Wherever a method is named below, the value is a machine-learned estimate of what it would give, not a calculation or measurement. Some random noise has been added.

Method: surrogate r2SCAN; property: relaxed work of separation (cost per unit area of detaching the film, with the impurity on the more favourable face); structure: a film of In(101) on Ti5Si3(10-10) (Mn5Si3 structure) with N at a dose of 9.7e14 cm^-2 at the interface (remark: not checked against measurements); value: 0.5 J/m2.
Entry for the Pb(001)-on-TiO2-ended SrTiO3(001) (cubic perovskite structure) interface carrying S at a dose of 1.4e15 cm^-2 (remark: this method failed a lab check: a work of adhesion's change between two substrates): surrogate r2SCAN+rVV10 relaxed work of separation (impurity left on the energetically preferred surface) = 0.57 J/m2.
Within surrogate HSE06, the pairing energy (isolated neutral defects minus neutral pair, positive if bound) for a substitutional H atom and the vanadium interstitial side by side in Ge comes to about 2.7 eV.
For the Cu (fcc)/Si(111) heterointerface hosting a single Li interstitial (remark: an idealized interface), we find the surrogate r2SCAN minimum segregation energy (interface minus semiconductor interior, at the most favourable site) to be 0.1 eV.
Within surrogate r2SCAN, the dopant segregation energy for N on a host lattice site located at the Si(110)/Hf5Ge3 boundary (remark: an idealized interface) comes to -3.96 eV.
The surrogate r2SCAN number for the segregation energy (best interface site versus semiconductor bulk, negative values favour pile-up) of Pd at an interstitial site where Sb meets Si(001) (remark: an idealized interface) is -1.09 eV.
At the surrogate r2SCAN+rVV10 level, the relaxed work of separation (cost per unit area of detaching the film, with the impurity on the more favourable face) for an interface holding 5.8 atoms/nm² of B between CuPd(110) and spinel-type ZnGa2O4(001) (remark: this method failed a lab check: a work of adhesion's change between two substrates) is about 2.24 J/m².
The surrogate r2SCAN number for the segregation energy per dopant atom of an interface between V3Sn (relaxed from COD 1540204) and Si(110) containing C on a host lattice site (remark: an idealized interface) is about -1.4 eV.
Surrogate r2SCAN+rVV10 | W2C(111) (ζ-Fe2N structure) coated with Pd(001), with Cl at a coverage of 1/4 ML at the boundary (remark: this method has passed no lab check, and failed one on pairs that react) | separation energy per unit area (after relaxation, impurity kept on the side that minimizes the energy) | 2.1 J/m²
The predicted work of separation (relaxed separated slabs minus the joined interface, per unit area, with the impurity on its preferred side) for the interface between Ag(111) and rutile-type IrO2(110) containing Cl at a dose of 1.1e15 cm^-2 (remark: not checked against measurements), using surrogate r2SCAN, is about 1.3 J/m2.
The value we adopt for the surrogate r2SCAN+rVV10 relaxed work of separation (impurity left on the energetically preferred surface) of Nb(110)/niobium monoxide-type NbO(110) with 3/4 ML of Si between film and substrate (remark: this method has passed no lab check, and failed one on pairs that react) is about 3.64 J/m2.
The entry for a single Sb atom replacing Si next to the Cu_Si substitutional defect in silicon records the surrogate HSE06 neutral-pair binding energy as 1.19 eV.
Q: What is the surrogate HSE06 binding energy (cost of moving the two defects far apart, all species neutral) for Bi on the Si sublattice and the Sb-on-Si substitution side by side in silicon? A: 0.2 eV.
